Values estimated by a neural network for possibly hypothetical materials.

Formula, Method, Remark, Work of separation [J m⁻²]
CuPd(110) on top of α-silicon nitride-structured Si3N4(0001), ML-r2SCAN+rVV10, this method failed a lab check, 2.1
CuPd(110) on top of MgTiO3(10−14), ML-r2SCAN+rVV10, this method failed a lab check, 1.1
Ta(110) on top of corundum-structured In2O3(0001), ML-r2SCAN+rVV10, this method failed a lab check, 2.8
Mg(0001) on Ta-ended Ta2N(10−11) (ε-Fe2N structure), ML-r2SCAN+rVV10, this method failed a lab check, 2.9
Pb(001) on top of LaPO4(001), ML-r2SCAN+rVV10, this method failed a lab check, 0.4
Pd(111) on top of VSi2(11−21), ML-r2SCAN+rVV10, this method failed a lab check, 4.3
Li(110) on top of NaF(001), ML-r2SCAN+rVV10, this method failed a lab check, 0.3
CuAu(101) on top of ε-TaN-structured TaN(10−11), ML-r2SCAN+rVV10, this method failed a lab check, 2.5